ML-r²SCAN gives Nd2YAl3Pd3 (100) [P4/m, no. 83] a hydrogen adsorption energy calculated with the r²SCAN functional of -0.77 eV.

ML-r²SCAN gives TiTaIn [I4/mmm] a plasma frequency of 3.39 eV.

ML-rev-vdW-DF2 predicts that Sr2TeCl2 [P-3m1, no. 164] has a ΔEf of -2.37 eV per atom.

ML-HSE06 predicts that InGeF5 [Immm] has a predicted Eg of 3.98 eV.

ML-r²SCAN+rVV10 gives MgBi2S4 [P4122, no. 91] a shear modulus of 21.0 GPa.

ML-r²SCAN+rVV10 predicts that Na5InCl6 [C2/m] has a hole mass of 3.3 m0.

ML-r²SCAN gives the (001) surface of Ce2MnCO2F5 [P-1] a VBM depth below vacuum of 4.27 eV.

ML-r²SCAN predicts that SrNb2O6 [Pbcn, no. 60] has a predicted Eg of 4.36 eV.

ML-GGA-PBEsol predicts that CoZn2In [Pmmn] has a bulk modulus K of 111 GPa.

ML-r²SCAN+U predicts that Cs2CeMnO4 [R3, no. 146] has a hole mass of 8.1 m0.

ML-r²SCAN with hybrid band edges gives a film of amorphous Ga0.8Hf0.2O1.6 on InAs (remark: a learned potential made the glass; this method failed a lab check) a conduction band offset (insulator minus the semiconductor) of 1.78 eV.

ML-RPBE predicts that Ag2CdGeSe3S (010) [Cm, no. 8] has an Ead of H using RPBE of 0.79 eV.